{"compound": "hafnium", "space_group": "P63/mmc, No. 194", "system": "dilute-limit Al incorporation", "method": "ML-DFT (r2SCAN)", "heat of solution from its element [eV]": -0.63}